Learned estimates of DFT results for known or invented materials.

K2RbY2BS9 [No. 5] was studied in ML-r²SCAN, where its electron effective mass equals 1.3 electron masses.
The hydrogen vacancy (V_H) in TlHGeO2 [No. 52] was studied in ML-HSE (remark: further charges may be stable), where its transition level above valence band (0/-1) equals 2.3 eV.